Estimates, from a fitted model

Columns: ML-estimated melting point T_m [K]; ML-estimated bulk modulus [GPa]; ML-estimated thermal conductivity [W/(m K)]; ML-estimated formation enthalpy [eV/atom]
Cu5Tl2: 901 93 56 0.09
MoI5: 567 11.7 0.98 -0.20
NaGaAs4Se8: 696 22.6 0.66 -0.36
SiH4 (silane): 104 3.52 6.9 0.03
Te3Pd5: 1236 115 15.7 -0.40
VNiGe: 1491 163 5.4 -0.38
Cd2Ge: 711 59 12.1 0.01
ZnCl2O6: 466 20.9 1.63 -0.42